A fitted model's guesses for real and hypothetical materials.

BaTe(100) with a Ta<sub>2</sub>Te<sub>3</sub>(20-1) overlayer | ML-r2SCAN+rVV10 with HSE06 band edges (remark: this method failed a lab check) | Schottky barrier to the conduction band: 1.8 eV